Neural-network predictions for possibly hypothetical materials (not calculations)

At the ML-r2SCAN+rVV10 level, ScAs3Se6 in P21/m shows an average LTC at 300 K excluding isotope scattering, from r2SCAN Boltzmann transport calculations of 1.16 W/(m·K).
According to ML-RPBE, the (11-26) surface of Ga3S in R-3m has an E_ad of C using RPBE of 3.72 eV.
According to ML-r2SCAN+rVV10 with HSE06 band edges, P63/m LaBr3(10-10) on Pbca HfO2(011) has a valence band lineup (film measured from the substrate) of 0.09 eV.
At the ML-r2SCAN, quasi-harmonic to first order level, Ir3Ti2Sc in P4/mmm shows a direction-averaged linear expansion coefficient α_L(300 K) computed with the r2SCAN functional of 8.3 10⁻⁶/K.
At the ML-r2SCAN level, amorphous Ca59Ti24La17 (remark: a learned potential made the glass; the modulus is about 15% above a fully relaxed glass's) shows a Young's modulus E of 21.8 GPa.
According to ML-r2SCAN, the (10-2) surface of MgBe4Al2Po2Te6 in P21/m has an ionization potential of 5.26 eV.
At the ML-r2SCAN+rVV10 level, the P-3m1 SnS2 (0001)/Cmcm AgCuS (010) interface (remark: this method failed a lab check) shows a work of interfacial separation of 0.26 J m-2.
At the ML-r2SCAN level, non-crystalline aluminum silicon tantalum oxide (Al0.55Si0.35Ta0.1O1.775) (remark: a learned potential made the glass) shows a formation energy per atom of -3.01 eV per atom.